Rough figures, taken from calculations and perturbed at random

Formula & Symmetry & Case & Functional & Result \\
\hline
wurtzite GaN & P63mc & Be on Ga's site next to Ca on Ga's site & approximate HSE06 & neutral binding energy 1.14 eV \\
ferroelectric orthorhombic HfO2 & - & Zr on Hf's site next to a vacancy of O & approximate HSE06 & binding energy (positive if they attract) (Zr_Hf(0) + v_O(-1) → Zr_Hf–v_O(-1)) 0.16 eV \\